Surrogate-model predictions

estimated HSE06 predicts that one Cd atom in place of a host Ga atom immediately neighbouring Se at a site normally held by P in zinc-blende GaP has a fixed-charge binding energy (q = 0) of 0.58 eV. surrogate HSE06 gives Te at an O site next to an extra, interstitial F atom in monoclinic HfO2 (space group P21/c) a binding energy (positive if they attract) (between neutral defects) of 1.84 eV.